Estimates for ideal, clean interfaces

Crystal; Functional; Remark; Work of separation [J/m²]
tetragonal yttrium disilicide (001)/MnIr(110) junction; ML-predicted r2SCAN+rVV10; -; 3.87
tungsten diboride (0001)/vanadium(100) junction; ML-predicted r2SCAN+rVV10; -; 5.45
CaAg(001)/ZrRu(100) junction; ML-predicted r2SCAN+rVV10; -; 2.86
PrMg2(110)/Ca2PI(10-14) junction; ML-predicted r2SCAN+rVV10; this method failed a lab check: work of separation; 0.94
OsAl2(001)/bismuth telluride (0001) junction; ML-predicted r2SCAN+rVV10; -; 0.85
ditungsten carbide (101)/YZn(100) junction; ML-predicted r2SCAN+rVV10; -; 3.96
lanthanum disilicate (001)/titanium dioxide (101) (P42/mnm) junction; ML-predicted r2SCAN+rVV10; -; 1.75
NiMnSb(111)/disilicon dinitride oxide (110) junction; ML-predicted r2SCAN+rVV10; this method failed a lab check: work of separation; 2.4